Predictions of a model fitted to DFT for known or invented materials.

* Ca3AsCl3 (Pm-3m), T = 300 K: ML-r²SCAN+rVV10 κL (isotopically pure) 4 W/mK
* In0.43Se0.34Te0.23 glass: ML-r²SCAN with HSE06's shift (remark: a learned potential made the glass; this method failed a lab check) estimated optical band gap (Tauc) 0.9 eV
* interface between a-Dy0.9Ti0.1O1.55 and GaN: ML-r²SCAN with hybrid band edges (remark: a learned potential made the glass; this method failed a lab check; 4f levels left out) electron injection barrier 1.4 eV
* Zr0.4Nb0.38Bi0.22O2.08 glass: ML-r²SCAN+rVV10 (remark: a learned potential made the glass) density 5.8 g/cc
* ScSb (Pm-3m), (111) facet: ML-RPBE RPBE-calculated hydrogen adsorption energy ΔE_H* 0.1 eV
* ScAlN2 (Pmc21), C on N's site: ML-HSE06 (remark: further charges may be stable) (+1/0) charge transition level above the VBM 0.9 eV
* ZnS (F-43m), europium incorporated on the zinc sublattice: ML-HSE06 (remark: further charges may be stable) (+1/0) charge transition level above the VBM 1.0 eV
* amorphous Si21Sb7Ge5Te58S9: ML-r²SCAN+D3 (remark: a learned potential made the glass) estimated band gap excluding tail states 1.3 eV